Learned estimates of DFT results for known or invented materials.

ML-r²SCAN with hybrid band edges gives a-Ga₀.₉Y₀.₁Te₁.₅ on a GaN substrate (remark: a learned potential made the glass; this method failed a lab check) an electron barrier of 0.96 eV.
ML-DFT-r2SCAN gives Y3Hf2N4 in P-3m1 a predicted band gap of 0.00 eV.
ML-r²SCAN+rVV10 gives AsTe₂ in P2₁ a hole mass of 0.46 m_e.
ML-r²SCAN+rVV10 gives amorphous 32.7K₂O·63.9TeO₂·3.4P₂O₅ (remark: a learned potential made the glass) a formation energy of -1.66 eV/atom.
ML-r²SCAN with HSE06 band edges predicts that Si_Al in ordered Ga₀.₅Al₀.₅N in Pmc2₁ (remark: further charges may be stable) has a transition level above valence band (+1/0) of 4.36 eV.
ML-rev-vdW-DF2 predicts that BaMn₃BeO₅ in P1̄ has a predicted band gap of 0.82 eV.
ML-DFT-r2SCAN gives C₁₂H₁₂N₂O₈U in P1̄ a hole mass of 11.5 m_e.
ML-DFT-r2SCAN gives Mg₃Ir₂In₃ in P6̄2m a bulk modulus of 90 GPa.
ML-DFT-r2SCAN predicts that a largely disordered VZr electrode on a-ZrO₂, with 7 interfacial O atoms per nm² (remark: a learned potential made the glass) has a unrelaxed work of separation of 3.43 J/m².
ML-r²SCAN+rVV10 with HSE06 band edges predicts that Cr(110) on YF3(010) (β-YF3 structure) has an electron barrier of 3.38 eV.
ML-DFT-r2SCAN predicts that Mg2Zr3Al7Ni6Pd3 in Pmmn has a bulk modulus of 136 GPa.
ML-r²SCAN+rVV10 predicts that ZrS₂Br₂ in C2/m has a hole mass of 2.45 m_e.